Approximate values from a learned model for possibly hypothetical materials (not calculations)

orthorhombic Sc<sub>2</sub>ZrCu<sub>4</sub>Si<sub>4</sub> (Immm); ML-r2SCAN meta-GGA; formation enthalpy: -0.64 eV atom⁻¹
rhombohedral barium hexafluorostannate (R-3), Al substituting for Sn; ML-HSE06 hybrid DFT (remark: further charges may be stable); E(−/0) - E<sub>VBM</sub>: 1.95 eV
triclinic Fr<sub>14</sub>K<sub>7</sub>Ca<sub>2</sub>In<sub>7</sub>SCl<sub>44</sub> (P-1); ML-r²SCAN+rVV10; modulus of rigidity (G): 8.3 GPa
trigonal Ca<sub>2</sub>MgO<sub>3</sub> (P-3m1), F substituting for O; ML-HSE06 hybrid DFT (remark: further charges may be stable); E(−/0) - E<sub>VBM</sub>: 5.67 eV
orthorhombic C<sub>13</sub>H<sub>8</sub>Br<sub>2</sub>Te (Ccc2); ML-r²SCAN+rVV10; CBM effective mass: 3.4 m0
Co(10-10)/ML α-In<sub>2</sub>Se<sub>3</sub> (octahedral In down) junction; ML-r²SCAN+rVV10 with HSE06 band edges (remark: this method failed a lab check); n-SBH: -0.16 eV
Cr<sub>3</sub>C<sub>2</sub>(001)/TeO<sub>2</sub>(100) contact; ML-r²SCAN+rVV10 with HSE06 band edges (remark: this method failed a lab check); n-SBH: 1.78 eV
rhombohedral Sb<sub>2</sub>BiTe (R-3m); ML-r2SCAN meta-GGA; predicted band gap E<sub>g</sub>: 0.00 eV